Output of a DFT surrogate for known or invented materials:

N at the O position in ordered Mg₀.₇₅Zn₀.₂₅O (No. 123) (growth conditions most conducive to defect formation) was studied in ML-r2SCAN with HSE06 band edges (remark: further charges may be stable), where its formation energy with Fermi level in mid gap equals 2.17 eV.
Within ML-r2SCAN with HSE06 band edges, Mg at the Al position in mullite-type Al₄Bi₂O₉ (growth conditions most conducive to defect formation) (remark: further charges may be stable) is found to have a formation energy with Fermi level in mid gap of 0.48 eV.
Ga at the Si position in HgCuAgSiSe₄ (No. 82) was studied in an ML model of the study of a defect (r2SCAN, against HSE06's band edges) (remark: further charges may be stable), where its defect's formation energy in mid-gap, under the growth that favours it equals 0.49 eV.
Within ML-r2SCAN+rVV10 with HSE06 band edges, a S vacancy in Ga₃In₅CdP₄S₅ (No. 160) (growth conditions most conducive to defect formation) (remark: further charges may be stable) is found to have a formation energy with Fermi level in mid gap of 1.19 eV.
Within an ML model of the study of a defect (r2SCAN, against HSE06's band edges), Tb at the Ti position in barium metatitanate (BaTiO₃) (No. 140) (remark: further charges may be stable) is found to have a defect's formation energy in mid-gap, under the growth that favours it of 1.01 eV.
Within ML-r2SCAN with HSE06 band edges, N at the As position in trizinc diarsenate (Zn₃(AsO₄)₂) (No. 14) (growth conditions most conducive to defect formation) (remark: further charges may be stable) is found to have a formation energy with Fermi level in mid gap of 5.58 eV.
A Ba-on-Cd antisite defect in Cd₂Gd₂BaTe₆ (No. 4) (growth conditions most conducive to defect formation) was studied in ML-r2SCAN+rVV10 with HSE06 band edges (remark: further charges may be stable), where its formation energy with Fermi level in mid gap equals 1.44 eV.
Within an ML model of the study of a defect (r2SCAN+rVV10, against HSE06's band edges), S at the F position in tetrafluorobenzoquinone (C₆O₂F₄) (No. 14) (remark: further charges may be stable) is found to have a defect's formation energy in mid-gap, under the growth that favours it of 1.45 eV.
Within an ML model of the study of a defect (r2SCAN+rVV10, against HSE06's band edges), interstitial C in Be₂Zn₂HgTe₅ (No. 119) (remark: further charges may be stable) is found to have a defect's formation energy in mid-gap, under the growth that favours it of 4.26 eV.
Within ML-r2SCAN+rVV10 with HSE06 band edges, interstitial Te in Be4Zn14Te15S3 (Fm-3m) (in the growth that favours it most) (remark: further charges may be stable) is found to have a formation energy with Fermi level in mid gap of 2.19 eV.
Interstitial F in aluminum orthotantalate (AlTaO₄) (No. 12) was studied in an ML model of the study of a defect (r2SCAN, against HSE06's band edges) (remark: further charges may be stable), where its defect's formation energy in mid-gap, under the growth that favours it equals 1.70 eV.
Within an ML model of the study of a defect (r2SCAN, against HSE06's band edges), interstitial Mn in palladium monosulfide (PdS) (No. 84) (remark: further charges may be stable) is found to have a defect's formation energy in mid-gap, under the growth that favours it of 0.37 eV.
Within ML-r2SCAN+rVV10 with HSE06 band edges, Rh at the Si position in CdAg₂SiSe₄ (No. 121) (growth conditions most conducive to defect formation) (remark: further charges may be stable) is found to have a formation energy with Fermi level in mid gap of 1.95 eV.
Within an ML model of the study of a defect (r2SCAN, against HSE06's band edges), Ba at the Ga position in Ga₂SrP₂ (No. 10) (remark: further charges may be stable) is found to have a defect's formation energy in mid-gap, under the growth that favours it of 2.66 eV.
Within ML-r2SCAN with HSE06 band edges, C on O's site in Li2CaGeO4 (I-42m) (in the growth that favours it most) (remark: further charges may be stable) is found to have a formation energy with Fermi level in mid gap of 4.67 eV.
Within ML-r2SCAN+rVV10 with HSE06 band edges, N at the Se position in RbBSe₃ (No. 14) (growth conditions most conducive to defect formation) (remark: further charges may be stable) is found to have a formation energy with Fermi level in mid gap of 2.58 eV.